Approximate values from a learned model for real and hypothetical materials (not simulated directly):

[ML-DFT (r2SCAN)] ordered SrAl1.5In1.5Ga in P3m1: predicted Eg = 0.00 eV
[ML-r2SCAN+rVV10] ClGeSeS2 in P-1: predicted Eg = 1.63 eV
[ML-r2SCAN+rVV10] CoW3Te8 in Pmm2: predicted Eg = 0.00 eV
[ML-DFT (r2SCAN)] ScPdAuIn in F-43m: predicted Eg = 0.00 eV
[ML-r2SCAN+rVV10] Pt2CrSe6 in P4/nmm: predicted Eg = 0.00 eV
[ML-DFT (r2SCAN)] HfTi5 in Cmmm: predicted Eg = 0.00 eV
[ML-DFT (r2SCAN)] SrNiIrGaSn in P4/nmm: predicted Eg = 0.00 eV
[ML-r2SCAN+rVV10] Ba6H6ClNO2S in Cc: predicted Eg = 3.10 eV
[ML-DFT (r2SCAN)] Ac7Ni5Tl in Cmcm: predicted Eg = 0.00 eV
[ML-DFT (r2SCAN)] Zn14Co14CuPd in P4_2/mnm: predicted Eg = 0.00 eV
[ML-DFT (r2SCAN)] LaCoSn3 in I4mm: predicted Eg = 0.00 eV
[ML-r2SCAN+rVV10] H16C10N2O3 in P-1: predicted Eg = 3.45 eV
[ML-DFT (r2SCAN)] Y3ScTi4O14 in C2/c: predicted Eg = 3.36 eV
[ML-DFT (r2SCAN)] CaAgCuCl4 in C2/m: predicted Eg = 2.20 eV
[ML-DFT (r2SCAN)] Au8OsMg6Pt9 in Cmmm: predicted Eg = 0.00 eV
[ML-r2SCAN+rVV10] K3Ta3W13S32 in P-6: predicted Eg = 1.64 eV
[ML-DFT (r2SCAN)] DyInGeO5 in C2/c (remark: 4f levels left out): predicted Eg = 3.16 eV
[ML-DFT (r2SCAN)] La2Bi2OS4F in P-4m2: predicted Eg = 0.00 eV
[ML-r2SCAN+rVV10] NbBi2Sb in P-6m2: predicted Eg = 0.00 eV
[ML-r2SCAN+rVV10] potassium dimolybdate (K2Mo2O7) in C2/m: predicted Eg = 4.10 eV
[ML-DFT (r2SCAN)] Ca6CuZn5 in Cmmm: predicted Eg = 0.00 eV
[ML-DFT (r2SCAN)] Zr3CuS in Cmcm: predicted Eg = 0.00 eV
[ML-DFT (r2SCAN)] Mg2CuIn in P2_1/m: predicted Eg = 0.00 eV
[ML-DFT (r2SCAN)] PrIr2Ge2 in P4/nmm (remark: 4f levels left out): predicted Eg = 0.00 eV